# Surrogate-model predictions

We ran ML-r2SCAN+rVV10 and r2SCAN on SrAu2SSe4 (No. 23) and found that its elastic tensor component C33 is 33 GPa.
When BiMo2S7(S3) (No. 11) is calculated with ML-HSE06 hybrid DFT, the predicted direct gap Eg^dir is 1.52 eV.
We ran ML-r2SCAN+rVV10 on SrAg2SnSe2S2 (C2) (at 300 K) and found that its phonon thermal conductivity for a grain size of 100 nm is 0.45 W m⁻¹ K⁻¹.
We ran ML-r2SCAN+rVV10 on Ge13H21Cl2Ir (No. 2) and found that its valence-band density-of-states effective mass is 4.4 m_0.
We ran ML-r2SCAN shifted to the HSE06 gap on MgSnSeO6 (P321) and found that its photon energy at which the direct absorption coefficient reaches 1 μm⁻¹ is 4.17 eV.
We ran ML-r2SCAN+rVV10 on a film of C(100) (Fd-3m) on Sr2TiO4(001) (I4/mmm) and found that its shortest nearest-neighbour distance across the interface is 1.42 Å.
We ran ML-r2SCAN+rVV10 on MgAg2TeS (No. 156) and found that its electron m* (∥ c) is 0.185 m_0.
When KMgSb (P63/mmc) is calculated with ML-r2SCAN+rVV10, the first-moment Debye temperature is 265 K.